Estimates from a network trained on simulations for known or invented materials.

1. In2KF7 (Immm): ML-DFT (r2SCAN) summed IR intensity ΣI_IR 2117 km/mol
2. RuSr4O6 (R-3c): ML-DFT (r2SCAN) summed IR intensity ΣI_IR 7727 km/mol
3. apatite-type V3Sr5O12Br: ML-DFT (r2SCAN) summed IR intensity ΣI_IR 13039 km/mol
4. Ca2Sr6BaSb2As4 (P321): ML-DFT (r2SCAN) summed IR intensity ΣI_IR 3717 km/mol
5. Cs2SeO4 (Pnma): ML-DFT (r2SCAN) summed IR intensity ΣI_IR 2040 km/mol
6. BeMg2Y4GeS10 (P-1): ML-DFT (r2SCAN) summed IR intensity ΣI_IR 10470 km/mol
7. PtOBr2 (Immm): ML-r2SCAN+rVV10 and HSE06 summed IR intensity ΣI_IR 1676 km/mol
8. LaLi3N2 (P-3m1): ML-DFT (r2SCAN) summed IR intensity ΣI_IR 6415 km/mol
9. Sn2LiBr5 (C2/c): ML-r2SCAN+rVV10 and r2SCAN summed IR intensity ΣI_IR 2121 km/mol
10. InScBa2S5 (Cmc2_1): ML-r2SCAN+rVV10 and r2SCAN summed IR intensity ΣI_IR 3982 km/mol
11. MnSi3SnAs2O14 (P-1): ML-DFT (r2SCAN) summed IR intensity ΣI_IR 15717 km/mol
12. DyKS2 (R-3m): ML-r2SCAN+rVV10 and r2SCAN summed IR intensity ΣI_IR 1421 km/mol
13. WSnZn3Ti2O11 (Pca2_1): ML-DFT (r2SCAN) summed IR intensity ΣI_IR 21934 km/mol
14. CaLaSbNiO6 (P1): ML-r2SCAN+U and HSE06 summed IR intensity ΣI_IR 7260 km/mol
15. BaMn2O8 (Fddd): ML-r2SCAN and HSE06 summed IR intensity ΣI_IR 7389 km/mol
16. NbCrO4 (C2/m): ML-r2SCAN+U and HSE06 summed IR intensity ΣI_IR 7849 km/mol
17. K6OBr4 (R-3c): ML-r2SCAN+rVV10 and r2SCAN summed IR intensity ΣI_IR 1455 km/mol
18. In4Se3Te (P6_3mc): ML-r2SCAN+rVV10 and r2SCAN summed IR intensity ΣI_IR 926 km/mol
19. Al2CdSe4 (I-4): ML-DFT (r2SCAN) summed IR intensity ΣI_IR 1990 km/mol
20. W3Na10Se2Br30 (C2/m): ML-r2SCAN+U+rVV10 and HSE06 summed IR intensity ΣI_IR 3945 km/mol
21. CsBaPW2S9 (R3): ML-r2SCAN+rVV10 and r2SCAN summed IR intensity ΣI_IR 2052 km/mol
22. Zn2SO7Te (P2_1): ML-DFT (r2SCAN) summed IR intensity ΣI_IR 7198 km/mol
23. Cu3V2SO10 (P-1): ML-r2SCAN+U and HSE06 summed IR intensity ΣI_IR 14596 km/mol
24. CuFe2F8 (C2): ML-r2SCAN+U and HSE06 summed IR intensity ΣI_IR 4112 km/mol
25. MoBa2OF6 (Cc): ML-r2SCAN+U and HSE06 summed IR intensity ΣI_IR 3818 km/mol
26. MoRu2F6 (P2_1/c): ML-PBEsol+U summed IR intensity ΣI_IR 2850 km/mol
27. La3GaGeS7 (P63): ML-DFT (r2SCAN) summed IR intensity ΣI_IR 5975 km/mol
28. Rb2Ba2C3O9 (I2_13): ML-DFT (r2SCAN) summed IR intensity ΣI_IR 9142 km/mol
29. AgZnSF (P4/nmm): ML-DFT (r2SCAN) summed IR intensity ΣI_IR 1056 km/mol
30. CaCoTeO6 (C2): ML-r2SCAN and HSE06 summed IR intensity ΣI_IR 6059 km/mol
31. AgYTeS (R-3m): ML-r2SCAN+rVV10 and r2SCAN summed IR intensity ΣI_IR 1511 km/mol
32. PbNa2O2 (C2/c): ML-DFT (r2SCAN) summed IR intensity ΣI_IR 2272 km/mol